Properties predicted by machine learning for possibly hypothetical materials (not first-principles results):

With ML-DFT-r2SCAN, we obtain for orthorhombic AuLa4Ni3 in Pmm2 an unscreened plasma frequency of 3.99 eV.
Calculations on monoclinic La4S2SeSi in P2/m with ML-r2SCAN+rVV10 yield an enthalpy of formation of -2.04 eV per atom.
With ML-r2SCAN with HSE06 band edges, we obtain for the palladium ditelluride/β-Ga2O3 (100) interface (remark: this method failed a lab check) an electron Schottky barrier of 1.09 eV.
Calculations on the VRh/zinc telluride (110) interface with ML-r2SCAN with HSE06 band edges (remark: this method failed a lab check) yield an electron Schottky barrier of 1.04 eV.